Estimates, from a fitted model

# ML-estimated electron affinity χ [eV]
SiBeSb2: 4.18
Xe0.8Sb0.2: 2.57
BaGe2Sb2 (P42mc): 3.24
tristrontium dinitride: 1.62
potassium auride: 2.02
Tl2AgSn2SbS7: 3.83
ZnC2H2ClN3: 2.73
ZnSnO2: 3.20
CH6NHfCl3: 2.84
GaN0.94Ru0.06: 3.97
C4H3Cl2HgN2: 3.57
Ti0.309Zr0.721Se2: 5.26
SnK2GeSe4: 3.23
CsAg: 1.68
Ru0.4Os0.6S1.95: 4.73
SbF5: 5.25
SrZnGaGeN: 2.99
CH6OInCl3: 2.92
SrCClNO: 1.72
Eu2SnGeS6: 3.86
Tl2ZnTeAs10S16: 4.24
Cd2SiTe4: 4.22
tellurium(II) iodide: 4.30
Na15ErCl18: 0.74